# ML estimates

Compound	Functional	Remark	n-type barrier height [eV]
MoO2 (100) [P42/mnm] on BiInO3 (110) [Pna21]	ML-r2SCAN+rVV10 with HSE06 band edges	this method failed a lab check	1.8
Nb (100) [Im-3m] on SrTiO3 (100) [Pm-3m]	ML-r2SCAN+rVV10 with HSE06 band edges	this method failed a lab check	0.3
Pm-3m ZrRu(110) on F-43m CdSe(110), fit 2	ML-r2SCAN+rVV10 with HSE06 band edges	this method failed a lab check	-0.5
Cu3Al (100) [Pmmn] on C (100) [Fd-3m]	ML-r2SCAN+rVV10 with HSE06 band edges	this method failed a lab check	4.4
Sc2C (0001) [P-3m1] on CaHI (001) [P4/nmm]	ML-r2SCAN+rVV10 with HSE06 band edges	this method failed a lab check	0.4
Au (100) [Fm-3m] on RbLaO2 (0001) [R-3m]	ML-r2SCAN+rVV10 with HSE06 band edges	this method failed a lab check	4.1
LaSb (100) [Fm-3m] on PbSe (100) [Fm-3m]	ML-r2SCAN+rVV10 with HSE06 band edges	this method failed a lab check	-0.2
Co2B (110) [I4/mcm] on Bi2Se3 (0001) [R-3m]	ML-r2SCAN+rVV10 with HSE06 band edges	this method failed a lab check	-0.6
Cr2AlC (0001) [P63/mmc] on WS2 (0001) [P63/mmc]	ML-r2SCAN+rVV10 with HSE06 band edges	this method failed a lab check	0.7
P21/m ZrTe3(001) on R-3m BaSiF6(10-10)	ML-r2SCAN+rVV10 with HSE06 band edges	this method failed a lab check	4.7
VH2 (111) [Fm-3m] on GeTe (11-20) [R3m]	ML-r2SCAN+rVV10 with HSE06 band edges	this method failed a lab check	0.5
NiAs (10-10) [P63/mmc] on GaS (0001) [P63/mmc]	ML-r2SCAN+rVV10 with HSE06 band edges	this method failed a lab check	1.1
Ru4Si3 (001) [Pnma] on HfZrO4 (001) [P-1] [baddeleyite (001)], lattice match 2	ML-r2SCAN+rVV10 with HSE06 band edges	this method failed a lab check	1.4
P63/mmc AuSn(10-11) on P3121 BiPO4(10-10)	ML-r2SCAN+rVV10 with HSE06 band edges	this method failed a lab check	1.6
Zr (10-11) [P63/mmc] on B6P (10-11) [R-3m]	ML-r2SCAN+rVV10 with HSE06 band edges	this method failed a lab check	1.0
HoRh (100) [Pm-3m] on GeO2 (10-10) [P3121]	ML-r2SCAN+rVV10 with HSE06 band edges	this method failed a lab check; 4f levels left out	0.5